ML estimates for real and hypothetical materials.

Q: What does ML-r²SCAN+rVV10 give for BL Ni(OH)2 (remark: this method failed a lab check)?
A: The work of adhesion is 0.643 J/m2.